These calculated values have been blurred a little, so none is exact.

With exchange and correlation described by approximate r2SCAN, the grain boundary segregation free energy for F in Pd at 700 K is -0.66 eV.
Turning to iridium in titanium at 550 K, the approximate r2SCAN grain boundary segregation free energy amounts to about -0.59 eV.
The approximate r2SCAN value of the grain boundary segregation free energy for Ru in Ag at 450 K is -0.2 eV.
The approximate r2SCAN functional places the grain boundary segregation free energy for scandium in silver at 550 K at -0.23 eV.
Evaluating the grain boundary segregation free energy for Br in Ag at 650 K with approximate r2SCAN gives about -0.60 eV.
Checked the approximate r2SCAN grain boundary segregation free energy for lead in cobalt at 500 K and got about -1.2 eV.
The predicted grain boundary segregation free energy for thallium in palladium at 400 K, using approximate r2SCAN, is -0.21 eV.
The value we adopt for the approximate r2SCAN grain boundary segregation free energy of chromium in platinum at 900 K is about 0.19 eV.
The approximate r2SCAN functional places the grain boundary segregation free energy for the Ni impurity in HCP Co at T = 700 K at -0.17 eV.
What does approximate r2SCAN give for the grain boundary segregation free energy of fluorine in aluminum at 800 K? -0.57 eV.
The table lists the approximate r2SCAN grain boundary segregation free energy for Zn in Ag at 550 K as about -0.19 eV.
The approximate r2SCAN functional places the grain boundary segregation free energy for As in Al at 400 K at about -0.7 eV.
Result for Y in Au at 900 K, approximate r2SCAN level, grain boundary segregation free energy: about -0.41 eV.
In the case of the Ti impurity in HCP Co at T = 600 K, the grain boundary segregation free energy from approximate r2SCAN is about -0.4 eV.
Turning to O in Al at 850 K, the approximate r2SCAN grain boundary segregation free energy amounts to -0.4 eV.
